Within ML-DFT-PBEsol, a (210) slab of NbGeAs in P4/nmm is found to have a work function of 4.6 eV. Within ML-r²SCAN+rVV10, GeSb4Te6S in P-3m1 is found to have a formation energy of -0.1 eV/atom. potassium hexafluoroniobate(V) in R-3 was studied in ML-DFT-r2SCAN (remark: without LO-TO splitting), where its highest zone-center phonon frequency equals 664 cm-1. glassy Fe–Hf–Si (43 at.% Fe, 16 at.% Hf and 41 at.% Si) was studied in ML-DFT-r2SCAN (remark: a learned potential made the glass), where its formation energy equals -0.2 eV/atom. Pt3Cd on amorphous Al2O3 was studied in ML-DFT-r2SCAN (remark: a learned potential made the glass; this method failed a lab check), where its effective work function equals 4.7 eV. Within an ML model of a dielectric-dependent hybrid with spin–orbit coupling, Ba0.5Pb0.5HfO3/SrTiO3, (001) orientation, at the in-plane lattice constant of LaScO3 (remark: this method failed a lab check) is found to have an electron barrier from the first layer into the second of -1.0 eV. Y4GeS8 in Pnma was studied in ML-DFT-r2SCAN, where its static dielectric constant equals 15. Within ML-DFT-r2SCAN, a (221) slab of Mg2Y3Ca in P4/mmm is found to have a surface energy of 0.9 J/m2.